Machine-learning estimates, not calculations

ML-estimated HSE06 predicts that a complex of a substitutional P atom and a substitutional S atom (P<sub>Ge</sub>–S<sub>Ge</sub>) in Ge has a complex binding energy (positive if bound) for Fermi energy at mid-gap of 0.84 eV.